Values estimated by a neural network for known or invented materials

compound	symmetry	functional	predicted bandgap [eV]
Lu2(C2O4)3·6H2O	P-1	ML-r²SCAN+rVV10	3.78
K₁₉RbHf₇H₄₈	P4/n	ML-r²SCAN	3.26
TiCoB3	Cmcm	ML-r²SCAN	0.00
Ba₁₀(AsO₄)₆S	P-3	ML-r²SCAN	3.19
La₂Os₃RhGa₄	P-4m2	ML-r²SCAN	0.00
NaLiCdSiS₄	Pc	ML-r²SCAN+rVV10	3.32
Ti₂Nb₅Rh	Pbam	ML-r²SCAN	0.00
Ni2BiPt5	C2/m	ML-r²SCAN	0.00